Sr$_{8}$Ca$_{7}$PdO$_{16}$ in P$\bar{1}$, No. 2
functional: ML-r²SCAN
predicted band gap: 1.80 eV